Estimates for ideal, clean interfaces

orthorhombic BaZnOS(010) on a cubic Ba2MgWO6(100) substrate by ML-estimated r2SCAN+rVV10 -> work of separation 0.7 J/m²
tetragonal Cu2HgSiTe4(110) on a cubic TiCoSb(110) substrate by ML-estimated r2SCAN+rVV10 -> work of separation 1.48 J/m²